{"compound": "amorphous In82Zn11Ga7 oxide", "method": "ML-r²SCAN+rVV10", "remark": "a learned potential made the glass", "formation energy per atom (E_form) [eV atom⁻¹]": -1.77}
{"compound": "amorphous tantalum hafnium yttrium oxide (Hf/(Ta+Hf+Y) = 0.28, Y/(Ta+Hf+Y) = 0.11)", "method": "ML-r²SCAN+rVV10", "remark": "a learned potential made the glass", "formation energy per atom (E_form) [eV atom⁻¹]": -3.30}
{"compound": "amorphous Si64B18Al18 oxide", "method": "ML-r²SCAN+rVV10", "remark": "a learned potential made the glass", "formation energy per atom (E_form) [eV atom⁻¹]": -2.91}
{"compound": "a-Mg–Te–Se (23 at.% Mg, 57 at.% Te and 20 at.% Se)", "method": "ML-r²SCAN+rVV10", "remark": "a learned potential made the glass", "formation energy per atom (E_form) [eV atom⁻¹]": -0.35}
{"compound": "amorphous S75Nb19Zn6 oxide", "method": "ML-r²SCAN+rVV10", "remark": "a learned potential made the glass", "formation energy per atom (E_form) [eV atom⁻¹]": -1.92}
{"compound": "amorphous Al45Hf36Y19 oxynitride with 29% N", "method": "ML-r²SCAN+rVV10", "remark": "a learned potential made the glass", "formation energy per atom (E_form) [eV atom⁻¹]": -2.92}
{"compound": "a-Si0.963C0.037:H (18 at.% H, 2.215 g/cm3)", "method": "ML-r²SCAN+rVV10", "remark": "a learned potential made the glass", "formation energy per atom (E_form) [eV atom⁻¹]": 0.24}
{"compound": "a-LaTiON (38.8 at.% La, 4.3 at.% Ti, 37 at.% O and 19.9 at.% N)", "method": "ML-r²SCAN+rVV10", "remark": "a learned potential made the glass", "formation energy per atom (E_form) [eV atom⁻¹]": -2.84}
{"compound": "a-Ge–Sb–Te–Se (15 at.% Ge, 38 at.% Sb, 28 at.% Te and 19 at.% Se)", "method": "ML-r²SCAN+rVV10", "remark": "a learned potential made the glass", "formation energy per atom (E_form) [eV atom⁻¹]": -0.01}
{"compound": "amorphous boron indium oxide (B0.74In0.26O1.5)", "method": "ML-r²SCAN+rVV10", "remark": "a learned potential made the glass", "formation energy per atom (E_form) [eV atom⁻¹]": -2.34}
{"compound": "a-W–Hf–Ba–C (30 at.% W, 14 at.% Hf, 5 at.% Ba and 51 at.% C, 2.788 g/cm3)", "method": "ML-r²SCAN+rVV10", "remark": "a learned potential made the glass", "formation energy per atom (E_form) [eV atom⁻¹]": 0.19}
{"compound": "amorphous silicon lanthanum boron oxide (La/(Si+La+B) = 0.21, B/(Si+La+B) = 0.12)", "method": "ML-r²SCAN+rVV10", "remark": "a learned potential made the glass", "formation energy per atom (E_form) [eV atom⁻¹]": -3.10}
{"compound": "amorphous hafnium yttrium lanthanum aluminum oxide (Y/(Hf+Y+La+Al) = 0.16, La/(Hf+Y+La+Al) = 0.1, Al/(Hf+Y+La+Al) = 0.08)", "method": "ML-r²SCAN+rVV10", "remark": "a learned potential made the glass", "formation energy per atom (E_form) [eV atom⁻¹]": -3.74}
{"compound": "amorphous Zr43Ta29Al28 oxide", "method": "ML-r²SCAN+rVV10", "remark": "a learned potential made the glass", "formation energy per atom (E_form) [eV atom⁻¹]": -3.35}
{"compound": "amorphous B88Ta12 oxide", "method": "ML-r²SCAN+rVV10", "remark": "a learned potential made the glass", "formation energy per atom (E_form) [eV atom⁻¹]": -2.61}
{"compound": "a-SiMgON (31.9 at.% Si, 6.5 at.% Mg, 43.7 at.% O and 17.8 at.% N)", "method": "ML-r²SCAN+rVV10", "remark": "a learned potential made the glass", "formation energy per atom (E_form) [eV atom⁻¹]": -2.35}
{"compound": "a-Nb–H (89 at.% Nb and 11 at.% H, 2.746 g/cm3)", "method": "ML-r²SCAN+rVV10", "remark": "a learned potential made the glass", "formation energy per atom (E_form) [eV atom⁻¹]": 0.27}
{"compound": "a-ZnZrHfYON (25.9 at.% Zn, 12.9 at.% Zr, 3.1 at.% Hf, 2.7 at.% Y, 42.1 at.% O and 13.3 at.% N)", "method": "ML-r²SCAN+rVV10", "remark": "a learned potential made the glass", "formation energy per atom (E_form) [eV atom⁻¹]": -2.23}
{"compound": "amorphous strontium silicon phosphorus oxide (Si/(Sr+Si+P) = 0.2, P/(Sr+Si+P) = 0.03)", "method": "ML-r²SCAN+rVV10", "remark": "a learned potential made the glass", "formation energy per atom (E_form) [eV atom⁻¹]": -3.16}
{"compound": "amorphous In7Se76Te17", "method": "ML-r²SCAN+rVV10", "remark": "a learned potential made the glass", "formation energy per atom (E_form) [eV atom⁻¹]": 0.00}
{"compound": "a-IGTO (Sn:Ga:In = 69:22:9)", "method": "ML-r²SCAN+rVV10", "remark": "a learned potential made the glass", "formation energy per atom (E_form) [eV atom⁻¹]": -1.79}
{"compound": "amorphous O50N50 at 3.317 g/cm³", "method": "ML-r²SCAN+rVV10", "remark": "a learned potential made the glass", "formation energy per atom (E_form) [eV atom⁻¹]": -0.06}
{"compound": "a-Ge–Si–Te–Se (12 at.% Ge, 19 at.% Si, 61 at.% Te and 8 at.% Se)", "method": "ML-r²SCAN+rVV10", "remark": "a learned potential made the glass", "formation energy per atom (E_form) [eV atom⁻¹]": -0.01}
{"compound": "amorphous silicon lithium magnesium boron oxide (Mg/(Si+Li+Mg+B) = 0.23, Li/(Si+Li+Mg+B) = 0.22, B/(Si+Li+Mg+B) = 0.15)", "method": "ML-r²SCAN+rVV10", "remark": "a learned potential made the glass", "formation energy per atom (E_form) [eV atom⁻¹]": -2.83}
{"compound": "amorphous Zr66Ge34 oxide", "method": "ML-r²SCAN+rVV10", "remark": "a learned potential made the glass", "formation energy per atom (E_form) [eV atom⁻¹]": -3.00}
{"compound": "amorphous germanium boron oxide (B/(Ge+B) = 0.11)", "method": "ML-r²SCAN+rVV10", "remark": "a learned potential made the glass", "formation energy per atom (E_form) [eV atom⁻¹]": -1.79}
{"compound": "amorphous Zr–B alloy (74 at.% Zr and 26 at.% B)", "method": "ML-DFT-r2SCAN", "remark": "a learned potential made the glass", "formation energy per atom (E_form) [eV atom⁻¹]": -0.16}
{"compound": "amorphous Sn39As36Sb4Se21", "method": "ML-r²SCAN+rVV10", "remark": "a learned potential made the glass", "formation energy per atom (E_form) [eV atom⁻¹]": -0.07}
{"compound": "amorphous zinc gallium oxide (Ga/(Zn+Ga) = 0.16)", "method": "ML-r²SCAN+rVV10", "remark": "a learned potential made the glass", "formation energy per atom (E_form) [eV atom⁻¹]": -1.62}
{"compound": "amorphous magnesium aluminum indium oxide (Al/(Mg+Al+In) = 0.16, In/(Mg+Al+In) = 0.04)", "method": "ML-r²SCAN+rVV10", "remark": "a learned potential made the glass", "formation energy per atom (E_form) [eV atom⁻¹]": -2.85}
{"compound": "amorphous indium hafnium germanium oxide (Hf/(In+Hf+Ge) = 0.31, Ge/(In+Hf+Ge) = 0.11)", "method": "ML-r²SCAN+rVV10", "remark": "a learned potential made the glass", "formation energy per atom (E_form) [eV atom⁻¹]": -2.42}
{"compound": "amorphous hafnium barium phosphorus oxide (Ba/(Hf+Ba+P) = 0.19, P/(Hf+Ba+P) = 0.11)", "method": "ML-r²SCAN+rVV10", "remark": "a learned potential made the glass", "formation energy per atom (E_form) [eV atom⁻¹]": -3.55}